Properties predicted by machine learning for real and hypothetical materials

Within ML-r²SCAN, FrRbZrH6 (P-1) is found to have a hole mass of 2.8 m_e.